Surrogate-model predictions for materials that may not exist

Q: What does ML-r2SCAN on a learned potential's paths give for migration of the Zr interstitial in ZrTe₃ (zirconium tritelluride) [P2₁/m] (path: the easiest)?
A: The migration barrier is 1.04 eV.

Task: estimate the ML-r2SCAN+U on a learned potential's paths result for O migration by the vacancy mechanism in Cd2Mn3O8 [C2/m] (charge: 2, path: the easiest).
Answer: migration barrier 0.99 eV

Task: estimate the ML-r2SCAN+rVV10 on a learned potential's paths result for migration of the Cu interstitial in copper mercury tin sulfide Cu₂HgSnS₄ [I4̄2m] (path: the easiest).
Answer: migration barrier 0.20 eV

Q: What does ML-r2SCAN on a learned potential's paths give for Ge vacancy hopping in gold germanide Au₄Ge₃ [I4̄3d] (path: the easiest)?
A: The migration barrier is 0.53 eV.

Q: What does ML-HSE06 on a learned potential's paths give for Mg vacancy hopping in magnesium molybdenum oxide Mg₃Mo₆O₁₁ [P3̄m1] (ion charge: 2, path: the easiest)?
A: The migration barrier is 1.03 eV.

Task: estimate the ML-r2SCAN on a learned potential's paths result for migration of the B interstitial in SiB₂ [P6/mmm] (path: the easiest).
Answer: migration barrier 0.49 eV

Q: What does ML-r2SCAN on a learned potential's paths give for Ge migration by the interstitial mechanism in GaLa4Ge3 [P63/mmc] (path: the easiest)?
A: The migration barrier is 0.65 eV.

Q: What does ML-r2SCAN on a learned potential's paths give for migration of the Zr interstitial in Ba₄ZrCd₂BiPt [R3] (path: the easiest)?
A: The migration barrier is 0.81 eV.

Q: What does ML-r2SCAN on a learned potential's paths give for Nb vacancy hopping in intermetallic Ta₉Nb₂ [C2/m] (path: the easiest)?
A: The migration barrier is 1.45 eV.

Q: What does ML-r2SCAN on a learned potential's paths give for O vacancy hopping in In₂SiO₃ [P1̄] (path: the easiest)?
A: The migration barrier is 0.86 eV.

Task: estimate the ML-r2SCAN+rVV10 on a learned potential's paths result for S vacancy hopping in francium erbium sulfide FrErS₂ [P6₃/mmc] (ion charge: -2, path: the easiest).
Answer: migration barrier 1.31 eV

Q: What does ML-HSE06 on a learned potential's paths give for Cd migration by the interstitial mechanism in CdInAsS [R3m] (charge: 2, path: the easiest)?
A: The migration barrier is 0.46 eV.

Q: What does ML-r2SCAN+rVV10 on a learned potential's paths give for Se migration by the vacancy mechanism in ZnSe [Pnma] (charge: -2, path: the easiest)?
A: The migration barrier is 1.20 eV.

Q: What does ML-r2SCAN on a learned potential's paths give for La vacancy hopping in La₂Si₂O₇ (lanthanum pyrosilicate) [Fd3̄m] (ion charge: 3, path: the easiest)?
A: The migration barrier is 2.70 eV.

Q: What does ML-HSE06 on a learned potential's paths give for Zn migration by the vacancy mechanism in Zn3MoN4 [Pmn21] (charge: 2, path: the easiest)?
A: The migration barrier is 1.22 eV.

Task: estimate the ML-r2SCAN on a learned potential's paths result for Si vacancy hopping in TiV₂SiC₂ [P6₃/mmc] (path: the easiest).
Answer: migration barrier 0.79 eV

Task: estimate the ML-r2SCAN+rVV10 on a learned potential's paths result for migration of the Co interstitial in TiTa₂Fe₂CoAs₃ [Imm2] (ion charge: 1, path: the easiest).
Answer: migration barrier 1.35 eV

Q: What does ML-r2SCAN on a learned potential's paths give for B vacancy hopping in MoB (molybdenum monoboride) [Cmcm] (path: the easiest)?
A: The migration barrier is 1.03 eV.

Q: What does ML-r2SCAN+U on a learned potential's paths give for O vacancy hopping in yttrium palladium tungsten oxide Y₁₁PdW₁₂O₄₈ [Pm] (ion charge: 2, path: the easiest)?
A: The migration barrier is 0.89 eV.

Task: estimate the ML-r2SCAN+rVV10 on a learned potential's paths result for O vacancy hopping in HgCrIO₆ [P312] (ion charge: -2, path: the easiest).
Answer: migration barrier 0.93 eV

Q: What does ML-r2SCAN on a learned potential's paths give for Cu migration by the interstitial mechanism in Cu2CdSnS4 [I-42m] (charge: 1, path: the easiest)?
A: The migration barrier is 0.20 eV.

Task: estimate the ML-HSE06 on a learned potential's paths result for Ce vacancy hopping in cerium nickel oxide CeNiO₄ [I4₁/amd] (ion charge: 3, path: the easiest).
Answer: migration barrier 2.50 eV

Task: estimate the ML-r2SCAN+U on a learned potential's paths result for Ni migration by the vacancy mechanism in V2Ni3P2O13 [P-6] (charge: 2, path: the easiest).
Answer: migration barrier 1.44 eV

Task: estimate the ML-r2SCAN on a learned potential's paths result for O migration by the vacancy mechanism in O [Im-3m] (path: the easiest).
Answer: migration barrier 0.56 eV